Source of all values: a machine-learned model estimating the named method's output, not calculations or measurements. Some random noise has been added.

Turning to the defect in silicon made by adding one Ta atom in an interstitial position to a cluster of two Zn substituted next to a vacancy, the ML-estimated HSE06 neutral-interstitial binding energy amounts to 2.5 eV.
The ML-estimated HSE06 prediction for the binding energy of a single Ni interstitial and the F_i defect in adjacent positions in the germanium lattice (remark: all defects neutral) is 0.7 eV.
Within the ML-estimated HSE06 approximation, the binding energy (energy released when two neutral defects form a neutral pair) for an interstitial Cu atom as a nearest neighbour of the Br-on-Si substitution in SiGe takes the value 1.52 eV.
Within ML-estimated HSE06, the interstitial trapping energy for the defect in Ge (Fd-3m) made by adding a single H interstitial to a complex of one vacancy and one Zn on adjoining lattice sites (remark: all defects neutral) comes to 2.2 eV.
Modelling one B atom in an interstitial position next to a single Cr atom replacing Ge in SiGe, ordered as zinc blende (the real alloy is random) with ML-estimated HSE06, one finds that the binding energy (drop in energy from two distant neutral defects to one neutral pair) is 2.82 eV.
As for the Li_i defect trapped by a vacancy whose nearest neighbours include one N in silicon, the trapping energy (energy released when the neutral cluster binds one more neutral interstitial) with ML-estimated HSE06 comes out at 2.29 eV.
Result for Ge (Fd-3m) containing one Cl atom in an interstitial position attached to a complex of one vacancy and four Al on adjoining lattice sites, ML-estimated HSE06 level, sequential binding energy (energy with which the preformed neutral cluster holds one further neutral interstitial): 4.6 eV.
Property: cluster binding energy (isolated neutral vacancy and dopants minus the neutral cluster); system: the ZnNV cluster in silicon; ML-estimated HSE06 value: 4.2 eV.
The binding energy (energy released when two neutral defects form a neutral pair) obtained with ML-estimated HSE06 for silicon containing the Mn interstitial and Pt substituting for Si as nearest neighbours is 1.8 eV.
ML-estimated HSE06 predicts the binding energy (cost of moving the two defects far apart, all species neutral) for one Co atom in an interstitial position as a nearest neighbour of the Te_Si substitutional defect in silicon to be 0.6 eV.
According to ML-estimated HSE06, the trap binding energy (last interstitial only, all species neutral, positive if trapped) for the defect in Si (Fd-3m) made by adding the Hf interstitial to a complex of one vacancy and one Al on adjoining lattice sites equals about 3.3 eV.
[ML-estimated HSE06] The binding energy for the nearest-neighbour configuration of substitutional Sn on the Si site and the Ba-on-Si substitution in silicon (remark: all defects neutral) is about 0.3 eV.
If you need the total association energy (energy released when the vacancy and all dopants come together, all species neutral) for the dopant-decorated vacancy As2CV in Si (Fd-3m), ML-estimated HSE06 gives 4.1 eV.
Method: ML-estimated HSE06; property: neutral binding energy (referenced to the two isolated neutral defects, positive if pairing is favoured); structure: a defect pair in silicon with one Sb atom in place of a host Si atom next to Au on a host lattice site; value: about 1.5 eV.
For the cluster binding energy (isolated neutral vacancy and dopants minus the neutral cluster) for the dopant-decorated vacancy TeP2V in Ge, the ML-estimated HSE06 value is about 5.4 eV.
Note on substitutional Cd on the Si site and the Mo_i defect side by side in Si (Fd-3m) (remark: all defects neutral): binding energy with ML-estimated HSE06 is about 2.1 eV.
Applied to the 1NN complex of Sn at a site normally held by Ge with one Ag atom in place of a host Si atom in SiGe (F-43m), ML-estimated HSE06 gives the neutral binding energy (referenced to the two isolated neutral defects, positive if pairing is favoured) as about 0.03 eV.
